Estimates for ideal, clean interfaces

Calculations on the B-terminated ZrB$_{2}$ (0001) (aluminium diboride structure)/CoAl (110) interface with surrogate r²SCAN+rVV10 (remark: this method has passed no lab check, and failed one on pairs that react) yield a separation work of 4.73 J m-2.
Calculations on hexagonal Cr$_{2}$AlC (10$\bar{1}$0) grown on cubic PbS (100) with surrogate r²SCAN+rVV10 (remark: this method failed a lab check: work of separation) yield an ideal work of separation (W$_{sep}$) of 0.95 J m-2.